Surrogate-model predictions

{"compound": "ferroelectric orthorhombic HfO2(110) covered by HfSi2(001)", "method": "estimated r2SCAN+rVV10", "remark": "this method failed a lab check: work of separation", "work of separation [J/m²]": 1.5}
{"compound": "CsN3(112) covered by cubic TaN(100)", "method": "estimated r2SCAN+rVV10", "remark": "this method failed a lab check: work of separation", "work of separation [J/m²]": 0.9}
{"compound": "BaMg2Sb2(10-11) covered by Ir(111)", "method": "estimated r2SCAN+rVV10", "remark": "this method failed a lab check: work of separation", "work of separation [J/m²]": 2}
{"compound": "VB(001) covered by Ca(100)", "method": "estimated r2SCAN+rVV10", "work of separation [J/m²]": 2.3}
{"compound": "Fm-3m K2O(111) on Pnma TlF3(101)", "method": "estimated r2SCAN+rVV10", "work of separation [J/m²]": 1.8}
{"compound": "CdGeAs2(100) covered by AlAs(110)", "method": "estimated r2SCAN+rVV10", "work of separation [J/m²]": 0.9}
{"compound": "cubic TaN(100) covered by Ti5Si4(001)", "method": "estimated r2SCAN+rVV10", "work of separation [J/m²]": 2.9}
{"compound": "CuInO2(01-12) covered by NbO2(100)", "method": "estimated r2SCAN+rVV10", "work of separation [J/m²]": 1.1}
{"compound": "BaGeO3(001) covered by Hf(0001)", "method": "estimated r2SCAN+rVV10", "remark": "this method failed a lab check: work of separation", "work of separation [J/m²]": 1.5}
{"compound": "CaTiO3(010) covered by cubic LaAlO3(100)", "method": "estimated r2SCAN+rVV10", "work of separation [J/m²]": 2.9}
{"compound": "TiC(100) covered by ScGe2(010)", "method": "estimated r2SCAN+rVV10", "work of separation [J/m²]": 2.1}
{"compound": "Pm-3m NdZn(111) on Pm-3m LaB6(111)", "method": "estimated r2SCAN+rVV10", "work of separation [J/m²]": 2.2}